Estimates, from a fitted model

Table. ML-estimated polycrystalline shear modulus [GPa].
La2Sc2Au, 22
K2Ta2NF9, 15
K6Ge3As5, 11
Al2Sc2Se7Sr, 23
V0.174Mn0.696Ga0.3333Fe0.0967, 72
Mn0.98Mg0.01Ca0.0098Sr0.0002CO3, 48
N5NbC6, 15
PrGe2Mo, 53
Pr2Mg5Pt3, 27
divanadium nitride, 140
BaNd2Ga2O7, 73
In(MnC)2, 69
Al2Si7Ge3Cl4O18, 26
Sr2FeCoCd2O6, 41
Y0.98Yb0.02 (No. 194), 25
SrSm2B2O7, 52
Gd2TeSe2, 26
Zn4Si3GeAs8, 44
silicon monotelluride, 19
F6MgOs (No. 148), 22
GeFe3Br13, 6.5
MnBGe, 80
SiMo5C2, 130
Pr2MgSe4 (Cmce), 28